{"compound": "(010) DyPSe₃S surface", "space_group": "P1̄", "system": "from the bulk band edges", "method": "ML-r²SCAN+rVV10", "remark": "4f levels left out", "IP [eV]": 6.2}
{"compound": "monoclinic LaNbO₄ (221̄) contacted by tetragonal TiAl (110)", "method": "ML-r²SCAN+rVV10 with HSE06 band edges", "remark": "this method failed a lab check", "Schottky barrier Φ_n [eV]": 1.0}
{"compound": "scandium sulfide (Sc₂S₃)", "space_group": "Fddd", "system": "Hᵢ defect", "method": "ML-r²SCAN with HSE06 band edges", "remark": "further charges may be stable", "transition level ε(0/1+) measured from the VBM [eV]": 2.0}
{"compound": "V-W-Fe-Sr compound VWFeSr", "space_group": "F4̄3m", "method": "ML-r2SCAN", "shear elastic modulus [GPa]": 30}
{"compound": "strontium titanium nitride (SrTi₄N₆)", "space_group": "Cmcm", "system": "(101) slab", "method": "ML-r2SCAN", "IP [eV]": 4.3}
{"compound": "CdZnTe₂ (001)/Ni₅Ga₃ interface", "method": "ML-r2SCAN", "interfacial energy per unit area (γ_int) [J m-2]": 1.1}
{"compound": "a-MgAlOxNy (Mg:Al = 85:15, O:N = 74:26)", "method": "ML-HSE06", "remark": "a learned potential made the glass", "estimated bandgap energy with band tails included [eV]": 3.1}
{"compound": "Ba₈MgInGaCu", "space_group": "P4̄m2", "method": "ML-r2SCAN", "estimated energy band gap [eV]": 0.0}
{"compound": "cesium copper uranium oxide (CsCuUO₃)", "space_group": "Cmcm", "method": "ML-r²SCAN+rVV10", "effective mass (holes) [mₑ]": 10}
{"compound": "α-Ga₂O₃ (0001)/AuCu interface", "method": "ML-r2SCAN", "interfacial energy per unit area (γ_int) [J m-2]": 1.5}
{"compound": "AcSiS₃", "space_group": "P2₁/c", "method": "ML-r²SCANh", "estimated energy band gap [eV]": 3.8}
{"compound": "Ca₄Hf₆V₂Si₃Ge₃", "space_group": "R3", "system": "Vac_Si⁰ defect, Si-rich regime", "method": "ML-r2SCAN", "formation energy E_f [eV]": 3.8}